{"compound": "BaNiF6(10-10)/t-ZrO2(101) stack", "method": "ML-r²SCAN+rVV10", "remark": "this method failed a lab check", "work of interfacial separation [J m⁻²]": 0.7}
{"compound": "TbHg(111)/SrTiO3(110) stack, fit 4", "method": "ML-r²SCAN+rVV10", "remark": "this method failed a lab check", "work of interfacial separation [J m⁻²]": 2.2}
{"compound": "ZrB2(11-20)/Li3Sb(111) stack", "method": "ML-r²SCAN+rVV10", "remark": "this method failed a lab check", "work of interfacial separation [J m⁻²]": 1.9}
{"compound": "SrIn2P2(0001)/trigonal SiO2(01-11) stack", "method": "ML-r²SCAN+rVV10", "remark": "this method failed a lab check", "work of interfacial separation [J m⁻²]": 1.5}
{"compound": "F-43m ScNiSb(110) on C2/m As2Te3(001)", "method": "ML-r²SCAN+rVV10", "remark": "this method failed a lab check", "work of interfacial separation [J m⁻²]": 1.4}
{"compound": "ZrW2(100)/NaMgF3(001) stack", "method": "ML-r²SCAN+rVV10", "remark": "this method failed a lab check", "work of interfacial separation [J m⁻²]": 1.2}
{"compound": "Fm-3m CaF2(111) on Pnma Cd2GeAs4(100)", "method": "ML-r²SCAN+rVV10", "remark": "this method failed a lab check", "work of interfacial separation [J m⁻²]": 0.3}
{"compound": "MoGe2(001)/TiSi2(111) [Fddd] stack", "method": "ML-r²SCAN+rVV10", "remark": "this method failed a lab check", "work of interfacial separation [J m⁻²]": 2.7}
{"compound": "BiI3(0001)/CdSiAs2(110) stack", "method": "ML-r²SCAN+rVV10", "remark": "this method failed a lab check", "work of interfacial separation [J m⁻²]": 0.2}
{"compound": "NbP(001)/AgGaS2(110) stack", "method": "ML-r²SCAN+rVV10", "remark": "this method failed a lab check", "work of interfacial separation [J m⁻²]": 2.6}
{"compound": "Pnma TiSi(110) on Pna21 MgSiN2(100)", "method": "ML-r²SCAN+rVV10", "remark": "this method failed a lab check", "work of interfacial separation [J m⁻²]": 2.1}
{"compound": "Fe4N(111)/PdSi(111) stack", "method": "ML-r²SCAN+rVV10", "remark": "this method failed a lab check", "work of interfacial separation [J m⁻²]": 3.8}
{"compound": "BaNbO3(100)/SrS(100) stack", "method": "ML-r²SCAN+rVV10", "remark": "this method failed a lab check", "work of interfacial separation [J m⁻²]": 1.1}
{"compound": "Ti5Si4(100)/cubic La2O3(110) stack", "method": "ML-r²SCAN+rVV10", "remark": "this method failed a lab check", "work of interfacial separation [J m⁻²]": 2.0}
{"compound": "WC(10-11)/InI(010) stack", "method": "ML-r²SCAN+rVV10", "remark": "this method failed a lab check", "work of interfacial separation [J m⁻²]": 1.3}
{"compound": "I4/mmm SrGa4(112) on F-43m LiZnP(110)", "method": "ML-r²SCAN+rVV10", "remark": "this method failed a lab check", "work of interfacial separation [J m⁻²]": 1.0}